Surrogate-model predictions

According to ML-estimated r2SCAN+rVV10, In(101) on CaMoO4(001) (scheelite structure) (remark: this method failed a lab check: a work of adhesion's change between two substrates) has an interfacial work of separation of 0.38 J/m².
According to ML-estimated r2SCAN+rVV10, rutile-type RuO2(100)/orthorhombic Cr3C2(101) has an interfacial work of separation of 3.49 J/m².
At the ML-estimated r2SCAN+rVV10 level, rock-salt ThGe(100)/antifluorite Na2Te(111) (remark: this method failed a lab check: work of separation) shows an interfacial work of separation of 0.6 J/m².
At the ML-estimated r2SCAN+rVV10 level, orthorhombic Ti3B4(001)/β-Ta2N(0001) shows an interfacial work of separation of 4.16 J/m².